formula & theory & remark & ρ [g cm⁻³] \\
\hline
amorphous Si43Ca42B15 oxide & ML-r2SCAN+rVV10 & a learned potential made the glass & 2.69 \\